Estimated by a model fitted to DFT

ML-estimated r²SCAN+rVV10 predicts that a TbZn (100)/orthorhombic BiVO4 (010) stack (remark: this method failed a lab check: work of separation) has a work per unit area to separate the interface into two free surfaces of 3.2 J/m².

ML-estimated r²SCAN+rVV10 gives a Ca2Pt3O8 (0001)/6H SiC (0001)B stack a work per unit area to separate the interface into two free surfaces of 2.74 J/m².

ML-estimated r²SCAN+rVV10 predicts that a hexagonal Co (10-11)/CaCrO4 (101) stack (remark: this method failed a lab check: work of separation) has a work per unit area to separate the interface into two free surfaces of 1.66 J/m².

ML-estimated r²SCAN+rVV10 gives a MoSi2 (110)/TlBr (110) stack (remark: this method failed a lab check: work of separation) a work per unit area to separate the interface into two free surfaces of 0.92 J/m².

ML-estimated r²SCAN+rVV10 predicts that I-4 Zr3Te(110) on I-4 ZnGa2Te4(100) (remark: this method failed a lab check: work of separation) has a work per unit area to separate the interface into two free surfaces of 2.51 J/m².

ML-estimated r²SCAN+rVV10 gives Fm-3m Cu(100) on P-6m2 MoP(0001) a work per unit area to separate the interface into two free surfaces of 3.97 J/m².

ML-estimated r²SCAN+rVV10 gives R-3m Bi(0001) on I41/amd YSi2(001) a work per unit area to separate the interface into two free surfaces of 0.69 J/m².

ML-estimated r²SCAN+rVV10 predicts that F-43m SiC(110) on Fm-3m Cs2ZrCl6(110) has a work per unit area to separate the interface into two free surfaces of 0.69 J/m².

ML-estimated r²SCAN+rVV10 gives a LaPb3 (100)/Nb4N5 (001) stack a work per unit area to separate the interface into two free surfaces of 1.96 J/m².

ML-estimated r²SCAN+rVV10 gives the interface between Ir (001) and ZnTiO3 (10−14) (remark: this method failed a lab check: a work of adhesion's change between two substrates) a reversible work per unit area to separate the interface into two free surfaces of 1.54 J/m².

ML-estimated r²SCAN+rVV10 predicts that a Ti2GaC (0001)/Ti2GaN (0001) stack has a work per unit area to separate the interface into two free surfaces of 5.04 J/m².

ML-estimated r²SCAN+rVV10 predicts that I-42d MgGeP2(101) on R-3m SrCN2(11-20) has a work per unit area to separate the interface into two free surfaces of 1.2 J/m².

ML-estimated r²SCAN+rVV10 predicts that a CaSO4 (100)/MgCl2 (0001) stack has a work per unit area to separate the interface into two free surfaces of 0.21 J/m².

ML-estimated r²SCAN+rVV10 predicts that R-3m B6O(0001) on R-3m SmSI(0001) has a work per unit area to separate the interface into two free surfaces of 0.49 J/m².

ML-estimated r²SCAN+rVV10 gives a LaCu2 (10-11)/AgGaSe2 (110) stack (remark: this method failed a lab check: work of separation) a work per unit area to separate the interface into two free surfaces of 1.82 J/m².

ML-estimated r²SCAN+rVV10 predicts that a PtTe2 (0001)/PdSi (011) stack has a work per unit area to separate the interface into two free surfaces of 1.03 J/m².

ML-estimated r²SCAN+rVV10 predicts that a LiPb (10-11)/Nb3Si2 (100) stack has a work per unit area to separate the interface into two free surfaces of 2.28 J/m².

ML-estimated r²SCAN+rVV10 gives a tetragonal BaTiO3 (110)/Cu2S (100) stack a work per unit area to separate the interface into two free surfaces of 0.69 J/m².

ML-estimated r²SCAN+rVV10 gives a Ta2Se (001)/Cu3VS4 (100) stack (remark: this method failed a lab check: work of separation) a work per unit area to separate the interface into two free surfaces of 0.64 J/m².

ML-estimated r²SCAN+rVV10 predicts that a TiGe2 (111)/MgPd (100) stack has a work per unit area to separate the interface into two free surfaces of 2.85 J/m².

ML-estimated r²SCAN+rVV10 gives a NiSi2 (111)/SrZn2As2 (10-11) stack (remark: this method failed a lab check: work of separation) a work per unit area to separate the interface into two free surfaces of 0.88 J/m².

ML-estimated r²SCAN+rVV10 gives a SrCl2 (111)/cubic CdS (100) stack a work per unit area to separate the interface into two free surfaces of 0.33 J/m².

ML-estimated r²SCAN+rVV10 predicts that a ZrTe (10-10)/Ag2F (10-10) stack has a work per unit area to separate the interface into two free surfaces of 0.74 J/m².

ML-estimated r²SCAN+rVV10 gives the interface between Pb (111) and MoO2 (010) (remark: this method has passed no lab check, and failed one on pairs that react) a reversible work per unit area to separate the interface into two free surfaces of 0.51 J/m².

ML-estimated r²SCAN+rVV10 gives a Pd (100)/Zr5Te4 (110) stack a work per unit area to separate the interface into two free surfaces of 2.6 J/m².

ML-estimated r²SCAN+rVV10 predicts that an YPt2 (100)/CaZnF4 (001) stack (remark: this method failed a lab check: work of separation) has a work per unit area to separate the interface into two free surfaces of 1.73 J/m².

ML-estimated r²SCAN+rVV10 predicts that P21/c Ca3WO6(10-1) on Fd-3m ZnAl2O4(110) has a work per unit area to separate the interface into two free surfaces of 2.59 J/m².

ML-estimated r²SCAN+rVV10 gives a Cr2AlC (0001)/FeP2 (001) stack (remark: this method failed a lab check: work of separation) a work per unit area to separate the interface into two free surfaces of 4.81 J/m².

ML-estimated r²SCAN+rVV10 gives a hexagonal La (0001)/WC (10-11) stack a work per unit area to separate the interface into two free surfaces of 3.15 J/m².

ML-estimated r²SCAN+rVV10 gives a ZrS (001)/Ta2Se3 (10-1) stack a work per unit area to separate the interface into two free surfaces of 0.48 J/m².

ML-estimated r²SCAN+rVV10 predicts that a LaRh2 (111)/Pd (100) stack has a work per unit area to separate the interface into two free surfaces of 3.48 J/m².

ML-estimated r²SCAN+rVV10 predicts that Pnma YCuS2(100) on P21/c HfO2(111) has a work per unit area to separate the interface into two free surfaces of 1.05 J/m².